# Values estimated by a neural network

ML-r²SCAN + spin-orbit coupling gives C8H12MgN2O8 (P21/c) a conduction band spin-splitting energy of 0.0 meV.

ML-r²SCAN + spin-orbit coupling gives H21C32IBr8 (P21/c) a conduction band spin-splitting energy of 0.0 meV.

ML-r²SCAN + spin-orbit coupling predicts that potassium orthonitrate (Pnma) has a conduction band spin-splitting energy of 0.0 meV.

ML-r²SCAN + spin-orbit coupling gives Be(NO3)2·4H2O (I-42d) a conduction band spin-splitting energy of 0.0 meV.

ML-r²SCAN + spin-orbit coupling predicts that C20H16N6O8Mo2 (P-1) has a conduction band spin-splitting energy of 0.0 meV.

ML-r²SCAN + spin-orbit coupling gives Ba2CsO15P5 (Pc) a conduction band spin-splitting energy of 0.0 meV.

ML-r²SCAN + spin-orbit coupling predicts that RaS3Sn2 (Immm) has a conduction band spin-splitting energy of 0.0 meV.

ML-r²SCAN + spin-orbit coupling predicts that Ca3GaP3 (P-1) has a conduction band spin-splitting energy of 0.0 meV.

ML-r²SCAN + spin-orbit coupling gives Hf3SnO8 (I-42m) a conduction band spin-splitting energy of 0.0 meV.

ML-r²SCAN + spin-orbit coupling predicts that HNaO3PTl (C2) has a conduction band spin-splitting energy of 49.5 meV.

ML-r²SCAN + spin-orbit coupling gives BiNO4 (I41/amd) a conduction band spin-splitting energy of 0.0 meV.

ML-r²SCAN + spin-orbit coupling gives Cu6NbS8Ta (P-4m2) a conduction band spin-splitting energy of 0.1 meV.

ML-r²SCAN + spin-orbit coupling predicts that sodium metaaluminate (I-42d) has a conduction band spin-splitting energy of 0.0 meV.

ML-r²SCAN + spin-orbit coupling gives C10H14GeP6O4 (C2/c) a conduction band spin-splitting energy of 0.0 meV.

ML-r²SCAN + spin-orbit coupling predicts that Br6Cl6In4ScY (Pc) has a conduction band spin-splitting energy of 16.9 meV.

ML-r²SCAN + spin-orbit coupling predicts that C3H10NBr (P21/m) has a conduction band spin-splitting energy of 0.0 meV.